1. RbMgScIn9Ni3Rh (Immm): ML-DFT-r2SCAN bulk modulus K 54 GPa
2. amorphous Sb₄₈H₅₂ (at.%, density 1.916 g/cm³): ML-r²SCAN+rVV10 (remark: a learned potential made the glass) E-modulus 36.6 GPa
3. Ca2UGaSnN5 (P-1): ML-r²SCANh ε∞ 6.92
4. ScTiAl2 (P4/mmm): ML-DFT-r2SCAN bulk modulus K 95 GPa
5. orthorhombic ZnTeS₂ (Pnma): ML-r²SCANh static k value 13.2
6. monoclinic Nb₃At₁₃Br₃Cl (Cm): ML-r²SCAN+rVV10 formation enthalpy -0.49 eV per atom
7. orthorhombic Hf₃₆O₃₇ (Amm2): ML-DFT-r2SCAN estimated electronic band gap 0.00 eV
8. Hf₀.₈Al₀.₂O₁.₉ on InGaAs₂: ML-r²SCAN with hybrid band edges, after melting in r²SCAN (remark: this method failed a lab check) conduction band discontinuity ΔEc (positive if higher in Hf₀.₈Al₀.₂O₁.₉) 2.97 eV
9. monoclinic ZnBa₂Ge₂Se₇ (C2/c): ML-r²SCAN+rVV10 elastic shear modulus 16.6 GPa
10. monoclinic Mn₄Y₆O₁₇ (P2/c), oxygen vacancy, defect formation energy minimized over growth conditions: ML-r²SCAN with HSE06 band edges (remark: further charges may be stable) formation energy for EF in the middle of the band gap 0.22 eV
11. Ta₂Zr₂N₉ on 4H-SiC: ML-r²SCAN with hybrid band edges (remark: a learned potential made the glass; this method failed a lab check) conduction band discontinuity ΔEc (positive if higher in Ta₂Zr₂N₉) -0.60 eV
12. hexagonal Al₆Au₄Ba (P-6m2): ML-DFT-r2SCAN estimated electronic band gap 0.00 eV